Surrogate-model predictions

HfO2 (space group Pca21), Cr migration by the interstitial mechanism, polar orthorhombic, charge +1
functional: ML-HSE06
migration barrier: 2.63 eV